{"compound": "monoclinic CoC4O4·4H2O", "space_group": "C2/c", "method": "ML-r2SCAN+U", "modulus of rigidity [GPa]": 13}